Calculated results with some random noise added

hexagonal La2O3 in P-3m1, V_La defect as a nearest neighbour of the Al-on-La substitution
functional: approximate HSE06
remark: the host may rearrange around Al_La–v_La(0); Al_La–v_La can rearrange into a lower defect; the host may rearrange around v_La(0)
charge-neutral pair binding energy: 0.19 eV

zinc-blende GaSb, extra, interstitial H atom paired with a H atom at an interstitial site
functional: approximate HSE06
neutral binding energy: 2.04 eV